Machine-learning estimates, not calculations

Task: estimate the ML-estimated r2SCAN+rVV10 result for P63/mmc Ru(0001) on Im-3m Fe(100).
Answer: work of separation per unit area 4.75 J m⁻²

Task: estimate the ML-estimated r2SCAN+rVV10 result for PdAs$_{2}$(100) [Pa$\bar{3}$]/Ba$_{2}$PbO$_{4}$(001) [I4/mmm] (remark: this method failed a lab check: work of separation).
Answer: work of separation per unit area 1.62 J m⁻²

Q: What does ML-estimated r2SCAN+rVV10 give for PdCoO$_{2}$(01$\bar{1}$5) [R$\bar{3}$m]/ZrSi$_{2}$(021) [Cmcm]?
A: The work of separation per unit area is 3.24 J m⁻².

Task: estimate the ML-estimated r2SCAN+rVV10 result for NbB(010) [Cmcm]/Hg$_{3}$S$_{2}$Cl$_{2}$(100) [I2$_{1}$3] (remark: this method failed a lab check: work of separation).
Answer: work of separation per unit area 3.23 J m⁻²

Task: estimate the ML-estimated r2SCAN+rVV10 result for MoP(10$\bar{1}$0) [P$\bar{6}$m2]/Nb$_{3}$S$_{4}$(11$\bar{2}$0) [P6$_{3}$/m].
Answer: work of separation per unit area 1.05 J m⁻²

Task: estimate the ML-estimated r2SCAN+rVV10 result for TaB$_{2}$(10$\bar{1}$1) [P6/mmm]/YIr$_{2}$(110) [Fd$\bar{3}$m].
Answer: work of separation per unit area 3.87 J m⁻²

Q: What does ML-estimated r2SCAN+rVV10 give for CoGe$_{2}$(110) [Cmce]/Cu(110) [Fm$\bar{3}$m]?
A: The work of separation per unit area is 2.77 J m⁻².

Task: estimate the ML-estimated r2SCAN+rVV10 result for Sc(0001) on HfGeO4(112) (scheelite structure) (remark: this method failed a lab check: a work of adhesion's change between two substrates).
Answer: interface separation energy 3.55 J m⁻²

Task: estimate the ML-estimated r2SCAN+rVV10 result for Nb$_{2}$GaC(0001) [P6$_{3}$/mmc]/Ti(10$\bar{1}$1) [P6$_{3}$/mmc].
Answer: work of separation per unit area 4.59 J m⁻²

Task: estimate the ML-estimated r2SCAN+rVV10 result for Fm-3m Co2FeGa(111) on F-43m GaAs(111)A (remark: this method failed a lab check: work of separation).
Answer: work of separation per unit area 2.93 J m⁻²

Task: estimate the ML-estimated r2SCAN+rVV10 result for Ca(111) [Fm$\bar{3}$m]/Ti$_{2}$InN(0001) [P6$_{3}$/mmc].
Answer: work of separation per unit area 2.23 J m⁻²

Q: What does ML-estimated r2SCAN+rVV10 give for Co$_{2}$FeAl(111) [Fm$\bar{3}$m]/Zr(0001) [P6$_{3}$/mmc]?
A: The work of separation per unit area is 4.66 J m⁻².

Task: estimate the ML-estimated r2SCAN+rVV10 result for CaMgC$_{2}$O$_{6}$(10$\bar{1}$4) [R$\bar{3}$]/GeSe(100) [Pnma].
Answer: work of separation per unit area 0.36 J m⁻²

Task: estimate the ML-estimated r2SCAN+rVV10 result for Sb(0001) on top of ThO$_{2}$(110) (remark: this method failed a lab check: a work of adhesion's change between two substrates).
Answer: interface separation energy 0.49 J m⁻²

Q: What does ML-estimated r2SCAN+rVV10 give for IrO$_{2}$(110) [P4$_{2}$/mnm]/CdZnTe$_{2}$(100) [P$\bar{4}$m2] [zincblende (110)] (remark: this method failed a lab check: work of separation)?
A: The work of separation per unit area is 1.52 J m⁻².

Q: What does ML-estimated r2SCAN+rVV10 give for NbRu(110) [P4/mmm]/HfC(100) [Fm$\bar{3}$m]?
A: The work of separation per unit area is 3.66 J m⁻².